Estimates from a network trained on simulations for materials that may not exist (not simulated directly).

Calculations on V2WO7 (P2_1, No. 4) (T/K = 300) with ML-r2SCAN+U yield an anharmonic phonon linewidth as a percentage of phonon frequency (weighted by heat capacity) of 2.05.
Calculations on a neutral Va(Cr) center in PtAu2CrO6 (P4_1, No. 76) (at the Cr-rich extreme) with ML-r2SCAN+U yield an energy of formation with atoms fixed at their unrelaxed positions of 9.1 eV.
With ML-DFT-r2SCAN, we obtain for SrMg3Cu3Ni7Ir3 (P3m1, No. 156) a spin polarization at the Fermi level of -37 %.
Calculations on Ba2Pd4GeB3 (P-4m2) with ML-DFT-r2SCAN yield a C11 of 133 GPa.
With ML-r2SCAN+rVV10 shifted to the HSE06 gap, we obtain for Ba2SmMgN3 (P2_1, No. 4) a static refractive index n(0) of 2.54.
With ML-r2SCAN+rVV10, we obtain for Sr2PaVS6 (P2_1/c, No. 14) (T/K = 300) a constant-volume heat capacity of 1.67 MJ/(m³ K).
Calculations on In4Sb2TeSe (P2/m, No. 10) with ML-r2SCAN+rVV10 yield a Pugh ratio (K/G) of 2.06.
Calculations on Cu2GaAlS4 (I-4, No. 82) with ML-DFT-r2SCAN yield a longitudinal g_max of 15 mV m/N.